Properties predicted by machine learning for known or invented materials (not first-principles results).

ML-r²SCAN+rVV10 run on Sb(0001) coating on rock salt-structured BaO(110) (remark: this method failed a lab check) finished: interfacial cleavage energy = 0.78 J m-2
ML-r²SCAN+rVV10 run on In(101) coating on rhombohedral oxyfluoride-structured YOF(0001) (remark: this method failed a lab check) finished: interfacial cleavage energy = 0.32 J m-2
ML-r²SCAN+rVV10 run on NiAl(110) coating on ilmenite-structured ZnTiO₃(101̄4) (remark: this method failed a lab check) finished: interfacial cleavage energy = 1.22 J m-2
ML-r²SCAN+rVV10 run on Na(110) coating on rhombohedral trifluoride-structured AlF₃(011̄2) (remark: this method failed a lab check) finished: interfacial cleavage energy = 0.65 J m-2
ML-r²SCAN+rVV10 run on Pb(001) coating on MnP-structured IrSi(010) (remark: this method failed a lab check) finished: interfacial cleavage energy = 1.76 J m-2
ML-r²SCAN+rVV10 run on Bi(0001) coating on rock salt-structured CaO(001) (remark: this method failed a lab check) finished: interfacial cleavage energy = 0.33 J m-2
ML-r²SCAN+rVV10 run on Pt(001) coating on C(001) (diamond type) (remark: this method failed a lab check) finished: interfacial cleavage energy = 3.97 J m-2
ML-r²SCAN+rVV10 run on Ni(111) coating on caesium chloride-structured RuSi(110) (remark: this method failed a lab check) finished: interfacial cleavage energy = 4.22 J m-2
ML-r²SCAN+rVV10 run on Co(0001) coating on CrB-structured VB(101) (remark: this method failed a lab check) finished: interfacial cleavage energy = 4.46 J m-2
ML-r²SCAN+rVV10 run on Ni(111) coating on Mo-ended A15-structured Mo₃Si(001) (remark: this method failed a lab check) finished: interfacial cleavage energy = 4.19 J m-2
ML-r²SCAN+rVV10 run on NiAl(110) coating on tugarinovite-structured WO₂(100) (remark: this method failed a lab check) finished: interfacial cleavage energy = 1.71 J m-2
ML-r²SCAN+rVV10 run on Co(0001) on ScN(001) (rock salt structure) (remark: this method failed a lab check) finished: interfacial cleavage energy = 1.87 J m-2
ML-r²SCAN+rVV10 run on W(110) coating on scheelite-structured SrMoO₄(001) (remark: this method failed a lab check) finished: interfacial cleavage energy = 1.58 J m-2
ML-r²SCAN+rVV10 run on Li(110) coating on TiO₂(101) (anatase type) (remark: this method failed a lab check) finished: interfacial cleavage energy = 1.78 J m-2
ML-r²SCAN+rVV10 run on Tl(0001) coating on K2NiF4-structured Sr₂TiO₄(001) (remark: this method failed a lab check) finished: interfacial cleavage energy = 0.56 J m-2
ML-r²SCAN+rVV10 run on TiN(001) coating on zircon-structured YVO₄(110) (remark: this method failed a lab check) finished: interfacial cleavage energy = 1.03 J m-2
ML-r²SCAN+rVV10 run on CuAu(101) coating on fluorite-structured PbF₂(111) (remark: this method failed a lab check) finished: interfacial cleavage energy = 0.62 J m-2
ML-r²SCAN+rVV10 run on W(110) coating on orthorhombic perovskite-structured LaGaO₃(120) (remark: this method failed a lab check) finished: interfacial cleavage energy = 2.12 J m-2
ML-r²SCAN+rVV10 run on TiN(001) coating on tugarinovite-structured MoO₂(1̄01) (remark: this method failed a lab check) finished: interfacial cleavage energy = 1.48 J m-2
ML-r²SCAN+rVV10 run on Sn(100) on ZnGa2O4(001) (spinel structure) (remark: this method failed a lab check) finished: interfacial cleavage energy = 0.72 J m-2
ML-r²SCAN+rVV10 run on Ga(010) coating on orthorhombic perovskite-structured YAlO₃(100) (remark: this method failed a lab check) finished: interfacial cleavage energy = 1.06 J m-2
ML-r²SCAN+rVV10 run on In(101) on Ta2B(101) (CuAl2 structure) (remark: this method failed a lab check) finished: interfacial cleavage energy = 2.88 J m-2
ML-r²SCAN+rVV10 run on Y(0001) coating on ruthenium diboride-structured OsB₂(210) (remark: this method failed a lab check) finished: interfacial cleavage energy = 3.94 J m-2
ML-r²SCAN+rVV10 run on Bi(0001) coating on andalusite-structured Al₂SiO₅(101) (remark: this method failed a lab check) finished: interfacial cleavage energy = 0.28 J m-2